formula & method & remark & work of separation [J/m²] \\
\hline
interface between CuAu (101) and TiN (110) & ML-r²SCAN+rVV10 & this method failed a lab check & 2.51 \\